Predictions of a model fitted to DFT for known or invented materials.

Calculations on tetragonal Sc<sub>6</sub>Zn<sub>3</sub>O<sub>7</sub> (P4/nmm) with ML-r2SCAN meta-GGA yield a formation enthalpy of -2.8 eV atom⁻¹.
Calculations on a Zn-on-Pb antisite defect in rhombohedral PbZnTe<sub>2</sub> (R3m) (in the growth environment that most promotes this defect) with ML-r2SCAN+rVV10 with HSE06 band edges (remark: further charges may be stable) yield a formation energy for E<sub>F</sub> in the middle of the band gap of 0.4 eV.
Calculations on a film of MgGeAs<sub>2</sub>(001) on SrS(100) with ML-r2SCAN+rVV10 with HSE06 band edges yield a hole barrier from MgGeAs<sub>2</sub> into SrS of 1.7 eV.
With an ML model of a learned potential, we obtain for amorphous Si17Sb6S65Te12 a density of 2.6 g cm⁻³.
With ML-DFT (PBEsol), we obtain for cubic Co<sub>2</sub>FeF (Fm-3m) a ρ(300 K) of 17 μΩ cm.
With ML-r2SCAN+rVV10, we obtain for XeF2 (I4/mmm) an effective mass (holes) of 2.3 m_e.
With ML-r2SCAN+rVV10 with HSE06 band edges, we obtain for LiGa(111) deposited on Y<sub>2</sub>O<sub>3</sub>(110) (remark: this method failed a lab check) an electron injection barrier of 1.6 eV.
With an ML model of a learned potential, we obtain for amorphous Al<sub>28.1</sub>Sr<sub>6.4</sub>Si<sub>5.6</sub>O<sub>59.8</sub> a density of 3.1 g cm⁻³.